These calculated values have been blurred a little, so none is exact

At the approximate r²SCAN level, diffusion of indium-site gallium via indium vacancies in bixbyite indium oxide in Ia-3 (q=-3) shows a barrier to long-range migration in three dimensions of 1.99 eV. At the approximate r²SCAN level, interstitial phosphorus diffusion in zinc-blende ZnSe in F-43m (q=+1) shows a barrier to long-range migration in three dimensions of 0.68 eV. According to approximate HSE06, titanium on the silicon site paired with boron on the silicon site in β-silicon nitride has a complex binding energy (energy released on pairing) for B_Si^0 + Ti_Si^0 -> (B_Si-Ti_Si)^0 of -0.13 eV. According to approximate HSE06, magnesium on the silicon site paired with carbon on the oxygen site in α-quartz silica (remark: C_O–Mg_Si(+2) has rearranged away from the named sites; C_O–Mg_Si(+2) may not be converged; the host may rearrange around Mg_Si(0)) has a complex binding energy (energy released on pairing) for C_O^+2 + Mg_Si^0 -> (C_O-Mg_Si)^+2 of 8.86 eV.